{"formula": "Cu2ZrSnS4", "sg": "Pmn2_1", "xc": "ML-r2SCAN", "average linear thermal expansion coefficient at room temperature [×10⁻⁶ K⁻¹]": 11.3}
{"formula": "In2Te3", "sg": "Cc", "case": "interstitial Te, in the growth that favours it most", "xc": "ML-r2SCAN+rVV10 with HSE06 band edges", "remark": "further charges may be stable", "formation energy ΔEf with the Fermi level at the center of the bandgap [eV]": 1.26}
{"formula": "MgIrPtIn", "sg": "F-43m", "xc": "ML-r2SCAN", "bare plasma frequency ωpl [eV]": 5.68}
{"formula": "rhombohedral NiS(11-20) deposited on rhombohedral KLuS2(10-14), fit 3", "xc": "ML-r2SCAN+rVV10", "remark": "this method failed a lab check", "separation work [J m⁻²]": 0.60}